Predictions of a model fitted to DFT for materials that may not exist.

With ML-r2SCAN+rVV10 with HSE06 band edges, we obtain for I-42d MgGeAs2(001) on Fm-3m HfO2(110) a hole barrier from the film into the substrate of 3.5 eV. Calculations on the AgInSe2(110)/KBr(110) heterojunction with ML-r2SCAN+rVV10 with HSE06 band edges yield a hole barrier from the film into the substrate of 2.2 eV.